3C-SiC(001)/La5Si3 interface by ML-r2SCAN with HSE06 band edges (remark: this method failed a lab check) → electron barrier 0.4 eV
diamond(111)/ZrNi2Si2 interface by ML-r2SCAN with HSE06 band edges (remark: this method failed a lab check) → electron barrier 4.3 eV